Task: estimate the ML-DFT (r2SCAN) result for BaV₃NS₄ (P1, #1).
Answer: G-modulus 29.9 GPa

Q: What does ML-DFT (r2SCAN) give for Sn₈Sb₄Pt₉Rh₃ (P4mm, #99)?
A: The G-modulus is 43.3 GPa.

Q: What does ML-DFT (r2SCAN) give for Ba₂Sr₆LuHgPt₁₆ (Cm, #8)?
A: The G-modulus is 41.9 GPa.

Task: estimate the ML-DFT (r2SCAN) result for Ba₃CaIn₃BO₁₀ (Pnma, #62).
Answer: G-modulus 52 GPa

Q: What does ML-r2SCAN+rVV10 give for ordered Sr₀.₅Ca₂.₅Ag₂ (Pmm2, #25)?
A: The G-modulus is 12.5 GPa.

Q: What does ML-DFT (r2SCAN) give for Y₂Cu₃Ge (Cmmm, #65)?
A: The G-modulus is 36.7 GPa.

Q: What does ML-DFT (r2SCAN) give for Pt₇FeSn₂ (I4/mmm, #139)?
A: The G-modulus is 59 GPa.

Task: estimate the ML-DFT (r2SCAN) result for HfPtGa₅ (P4/mmm, #123).
Answer: G-modulus 30.6 GPa